# Output of a DFT surrogate (not simulated directly)

ML-DFT-r2SCAN gives orthorhombic SrSc6Fe2Se2O11 (Pmmn) (at 300 K) an isotopically pure lattice thermal conductivity of 4.5 W/(m K).
ML-r²SCAN+U gives trigonal TaFePtO6 (P-31c) (at 300 K) an isotopically pure lattice thermal conductivity of 9.7 W/(m K).